crystal, method, remark, Ev(Hg₀.₄₃₇₅Zn₀.₅₆₂₅Te) - Ev(Cd₀.₈₇₅Mg₀.₁₂₅Se₀.₃₇₅Te₀.₆₂₅) [eV]
HgZnTe (Hg fraction 0.4375)/Cd₀.₈₇₅Mg₀.₁₂₅Se₀.₃₇₅Te₀.₆₂₅ (substrate: Zn₀.₁₂₅Cd₀.₈₇₅Te(001)), ML-HSE06 with spin–orbit coupling, this method failed a lab check, 0.49